Formula; Functional; Remark; Energy of formation per atom [eV atom⁻¹]
glassy Ga18Te82; ML-r2SCAN+D3; a learned potential made the glass; -0.05
glassy 35.5La2O3-36.2SiO2-18.8TiO2-9.4Y2O3 (mol%); ML-r2SCAN; a learned potential made the glass; -3.47